Machine-learning estimates, not calculations

compound  theory  remark  result
C2/m CuAl(001) on P63/mmc Re(10-10)  ML-r2SCAN+rVV10  -  interface separation energy 4.2 J m⁻²
Bi(0001) on SrO(001) (rock salt structure)  ML-r2SCAN+rVV10  this method failed a lab check: a work of adhesion's change between two substrates  work of interfacial separation per unit area 0.4 J m⁻²
ZrRu(100) [Pm-3m]/Rb2PtC2(10-10) [P-3m1] stack  ML-r2SCAN+rVV10  this method failed a lab check: work of separation  interface separation energy 0.6 J m⁻²
TiAl(110) [P4/mmm]/In(101) [I4/mmm] stack  ML-r2SCAN+rVV10  -  interface separation energy 2 J m⁻²
Bi(01-12) [R-3m]/RuO2(100) [P4_2/mnm] stack  ML-r2SCAN+rVV10  -  interface separation energy 0.9 J m⁻²
ScVO4(101) [I4_1/amd]/YPtSb(110) [F-43m] stack  ML-r2SCAN+rVV10  -  interface separation energy 1.4 J m⁻²
Fm-3m Ag(110) on P-4m2 Si3Ge(210) [diamond structure (310)]  ML-r2SCAN+rVV10  this method failed a lab check: work of separation  interface separation energy 1.9 J m⁻²
LaInO3(110) [Pnma]/ScAlN2(100) [Pmc2_1] [wurtzite (11-20)] stack  ML-r2SCAN+rVV10  -  interface separation energy 2.5 J m⁻²
Ti(0001) [P6_3/mmc]/YSi2(11-20) [P6/mmm] stack  ML-r2SCAN+rVV10  -  interface separation energy 3.2 J m⁻²
Au(100) [Fm-3m]/Ti5Te4(110) [I4/m] stack  ML-r2SCAN+rVV10  -  interface separation energy 1.4 J m⁻²
Fm-3m PaAs(100) on Fm-3m NdS(100)  ML-r2SCAN+rVV10  -  interface separation energy 2 J m⁻²
FeB(210) [Pnma]/FeNi3(100) [Pm-3m] stack  ML-r2SCAN+rVV10  -  interface separation energy 4.5 J m⁻²
MnP-type NiGe(111) covered by Sr(001)  ML-r2SCAN+rVV10  this method has passed no lab check, and failed one on pairs that react  work of interfacial separation per unit area 1.8 J m⁻²
LaAlO3(11-20) [R-3c]/GdAlO3(100) [Pnma] stack  ML-r2SCAN+rVV10  -  interface separation energy 3.8 J m⁻²
Y3Ge4(001) [Cmcm]/Tc(10-10) [P6_3/mmc] stack  ML-r2SCAN+rVV10  -  interface separation energy 3.1 J m⁻²
LaPt2(110) [Fd-3m]/Ni3S2(01-12) [R32] stack  ML-r2SCAN+rVV10  -  interface separation energy 3.2 J m⁻²